Neural-network predictions for materials that may not exist (not calculations).

Calculations on a hydrogen interstitial defect (H<sub>i</sub>) in hafnium tin sulfide (HfSn<sub>2</sub>S<sub>4</sub>) (space group Pbam) with ML-r²SCAN+rVV10 with HSE06 band edges (remark: further charges may be stable) yield an E(+1/0) - E<sub>VBM</sub> of 1.02 eV.

Calculations on a fluorine-on-oxygen substitution (F<sub>O</sub>) in hafnium zirconium oxide (HfZrO<sub>4</sub>) (space group P2<sub>1</sub>) with ML-r²SCAN with HSE06 band edges (remark: further charges may be stable) yield an E(+1/0) - E<sub>VBM</sub> of 5.06 eV.

Calculations on a hydrogen interstitial defect (H<sub>i</sub>) in SiSe<sub>2</sub>O<sub>6</sub> (space group Pa-3) with ML-r²SCAN with HSE06 band edges (remark: further charges may be stable) yield an E(+1/0) - E<sub>VBM</sub> of 3.41 eV.

Calculations on a fluorine-on-sulfur substitution (F<sub>S</sub>) in rubidium lithium protactinium sulfide (RbLiPa<sub>2</sub>S<sub>5</sub>) (space group I4/mcm) with ML-r²SCAN+rVV10 with HSE06 band edges (remark: further charges may be stable) yield an E(+1/0) - E<sub>VBM</sub> of 0.79 eV.

With ML-r²SCAN+rVV10 with HSE06 band edges, we obtain for a zinc antisite on the selenium site (Zn<sub>Se</sub>) in zinc beryllium selenide (Zn<sub>3</sub>BeSe<sub>4</sub>) (space group I-42m) (remark: further charges may be stable) an E(+1/0) - E<sub>VBM</sub> of 1.63 eV.

Calculations on interstitial Se in Be2SeS (space group P-4m2) with ML-hybrid DFT (HSE06) (remark: further charges may be stable) yield an E(+1/0) - E<sub>VBM</sub> of 0.63 eV.

Calculations on interstitial F in RbMgF3 (space group P63/mmc) with ML-hybrid DFT (HSE06) (remark: further charges may be stable) yield an E(+1/0) - E<sub>VBM</sub> of 1.08 eV.

Calculations on a silicon-on-aluminum substitution (Si<sub>Al</sub>) in AlZnAsSe (space group R3m) with ML-hybrid DFT (HSE06) (remark: further charges may be stable) yield an E(+1/0) - E<sub>VBM</sub> of 2.38 eV.

With ML-hybrid DFT (HSE06), we obtain for a missing oxygen atom (v<sub>O</sub>) in Fe<sub>3</sub>Na<sub>3</sub>Te<sub>2</sub>O<sub>12</sub> (space group Ia-3d) (remark: further charges may be stable) an E(+1/0) - E<sub>VBM</sub> of 2.03 eV.

Calculations on a dysprosium-on-magnesium substitution (Dy<sub>Mg</sub>) in silver magnesium tin sulfide (Ag<sub>2</sub>MgSnS<sub>4</sub>) (space group I-42m) with ML-r²SCAN+rVV10 with HSE06 band edges (remark: further charges may be stable; 4f levels left out) yield an E(+1/0) - E<sub>VBM</sub> of 1.66 eV.

Calculations on a magnesium-on-gallium substitution (Mg<sub>Ga</sub>) in gallium aluminum oxide (GaAl<sub>7</sub>O<sub>12</sub>) (space group R-3) with ML-hybrid DFT (HSE06) (remark: further charges may be stable) yield an E(+1/0) - E<sub>VBM</sub> of 0.38 eV.

With ML-hybrid DFT (HSE06), we obtain for a chlorine interstitial (Cl<sub>i</sub>) in Ta<sub>2</sub>Gd<sub>2</sub>NaHCl<sub>2</sub>O<sub>8</sub> (space group Pc) (remark: further charges may be stable) an E(+1/0) - E<sub>VBM</sub> of 1.83 eV.